orthorhombic silver metaphosphate [No. 38]; ML-HSE06; predicted E_gap 3.8 eV
Cs6AlSb3 [P63/mmc], interstitial Cs; an ML model of the study of a defect (r²SCAN, against HSE06's band edges) (remark: further charges may be stable); defect formation energy at mid-gap under the most favorable growth conditions 0.5 eV
InGaAs (In fraction 0.5)/AlAsP (P fraction 0.9375) heterostructure, pseudomorphic on GaAs(001); ML-HSE06 with spin–orbit coupling (remark: this method failed a lab check); conduction-band offset (AlAs₀.₀₆₂₅P₀.₉₃₇₅ minus In₀.₅Ga₀.₅As) 0.1 eV
1L-PdS₂ supported on Ni(100); ML-r²SCAN+rVV10; unrelaxed W_sep 2.7 J m-2
Co2Ru5 [P63/mmc]; ML-r2SCAN; average linear thermal expansion coefficient at room temperature 9 ppm/°C
cubic LuS(100) on cubic Co₂MnGa(110); ML-r²SCAN+rVV10 (remark: this method failed a lab check); interface separation energy 2.3 J m-2
Fm-3m PbTe(111) on C2/c Nb2O5(100); ML-r²SCAN+rVV10 (remark: this method failed a lab check); interface separation energy 0.3 J m-2
SrF2 [Pnma], Bi on Sr's site; ML-HSE06 (remark: further charges may be stable); (+1/0) defect level above the top of the valence band 6.7 eV
Ba2Cu9Ag3Ge3 [Cmcm]; ML-r2SCAN; ħω_p 3.3 eV
WCo3 [P63/mmc]; ML-PBEsol with spin–orbit coupling; electrical resistivity at 300 K 38 μΩ·cm
K4Rb2Pb3O6 [I41/amd]; ML-PBE0; predicted E_gap 3.5 eV
trigonal ZrSSe [No. 156], (101̄0)-oriented surface; ML-r2SCAN; r2SCAN Ead(H₂O) -0.9 eV
tetragonal magnesium silicon nitride [No. 122], Si on the N site; ML-DD-RSH-CAM (remark: further charges may be stable); (+1/0) defect level above the top of the valence band 2.6 eV
Cu with Hg in solid solution (500 K); ML-r2SCAN; grain boundary segregation free energy -0.5 eV
monoclinic Mo₂O₂BrCl₅ [No. 4]; ML-r²SCAN+U; ΔHf -1.2 eV/atom
1L-MoSe₂ supported on Zr(0001); ML-r²SCAN+rVV10; unrelaxed W_sep 2.2 J m-2
ZnCdTe (Zn fraction 0.0625)/ZnTe heterostructure, pseudomorphic on GaSb(001); ML-HSE06 with spin–orbit coupling (remark: this method failed a lab check); conduction-band offset (ZnTe minus Zn₀.₀₆₂₅Cd₀.₉₃₇₅Te) 0.6 eV
HoCo6Sb4 [P-6m2]; ML-r2SCAN; rigidity modulus 54 GPa
CoNi electrode on a-SiO₂; ML-r2SCAN (remark: a learned potential made the glass; this method failed a lab check); effective work function 4.3 eV
Al₃Cd electrode on a-HfO₂; ML-r2SCAN (remark: a learned potential made the glass; this method failed a lab check); effective work function 3.4 eV
tetragonal yttrium oxychloride [No. 129], (001)-oriented surface; ML-r2SCAN; γ_surf 0.2 J m-2
Mg2AuAl3 [Pmm2]; ML-r2SCAN; ΔHf -0.2 eV/atom
Mn3TiBi5 [P63/mcm]; ML-r²SCAN+rVV10; bulk modulus 54 GPa
1L-MoSe₂ supported on Cu(111); ML-r²SCAN+rVV10; unrelaxed W_sep 0.9 J m-2
monoclinic AsTi₂BiO₈ [No. 10], (001)-oriented surface; ML-r2SCAN; γ_surf 0.6 J m-2
monoclinic PbTi₃O₇(001)/tetragonal CaCrO₄(110), fit 2; ML-r²SCAN+rVV10 with HSE06 band edges; valence-band offset (PbTi₃O₇ minus CaCrO₄) 1.8 eV
triclinic C₁₄H₈NiF₄N₄O₄ [No. 2]; ML-r²SCAN+rVV10; rigidity modulus 9 GPa
monolayer Bi2Te3 on TaS2; ML-r²SCAN+rVV10; unrelaxed W_sep 0.3 J m-2
Ca2MgO3 [P-3m1], Li on Mg's site; an ML model of the study of a defect (r²SCAN, against HSE06's band edges) (remark: further charges may be stable); defect formation energy at mid-gap under the most favorable growth conditions -0.7 eV
Ga4TiO8 [C2/m], Ti on Ga's site; ML-DD-RSH-CAM (remark: further charges may be stable); (+1/0) defect level above the top of the valence band 4.6 eV
Rb5AlO4 [Pbca]; ML-r²SCAN0; static dielectric constant κ 8
tetragonal Mg₃ZrIr₄ [No. 123], (111)-oriented surface; ML-r2SCAN; workfunction 4.2 eV